# Machine-learning estimates for materials that may not exist

ML-r2SCAN+rVV10 run on orthorhombic Ga5NP4 (310) (Cmc21, No. 36) finished: surface energy per unit area = 1.0 J/m²
ML-hybrid DFT (HSE06) run on rhombohedral Nd2(Hf3H2O6)3·6H2O (R32, No. 155) (remark: 4f levels left out) finished: estimated band gap = 3.5 eV